Predictions of a model fitted to DFT for real and hypothetical materials (not calculations).

| Compound | Space group | Case | Method | Ionization potential [eV] |
|---|---|---|---|---|
| Ba₃Mo₂O₉ (01-18) | R-3m | - | ML-r²SCAN+rVV10 | 6.2 |
| SrTa2Sn2Pb3O13 | P1 | (010) surface | ML-r2SCAN meta-GGA | 5.8 |
| KZn4P3 | R-3m | (0001) surface | ML-r2SCAN meta-GGA | 1.4 |
| BaGd₃Bi₆Br₃O₁₆ (01-1) | P1 | - | ML-r2SCAN meta-GGA | 5.3 |
| RbHfReN4 | R-3m | (20-25) surface | ML-r²SCAN+rVV10 | 4.5 |
| GdB3O6 | R-3c | (01-12) surface | ML-r2SCAN meta-GGA | 7.2 |
| KCuTiS₄ (110) | I-4 | - | ML-r2SCAN meta-GGA | 5.3 |
| Na₂Mg₃Ge₆Bi₄B₆O₃₁ (010) | P2/c | - | ML-r²SCAN+rVV10 | 6.3 |
| RbBaYMoO6 | F-43m | (100) surface | ML-r2SCAN meta-GGA | 4.3 |
| SrYGa2O7 | Cm | (010) surface | ML-r2SCAN meta-GGA | 5.4 |
| MgZn4S5 | P3m1 | (01-11) surface | ML-r²SCAN+rVV10 | 6.3 |
| NaPbLiO₂ (211) | C2/c | - | ML-r2SCAN meta-GGA | 4.3 |
| SeO3 | P21/c | (10-1) surface | ML-r2SCAN meta-GGA | 9.4 |
| MoB₂O₆ (100) | Pbcm | - | ML-r²SCAN+U+rVV10 | 8.4 |
| strontium lutetium oxide (100) | Cmcm | - | ML-r²SCAN+U | 4.6 |
| CdGaPS (11-20) | R3m | - | ML-r2SCAN meta-GGA | 5.9 |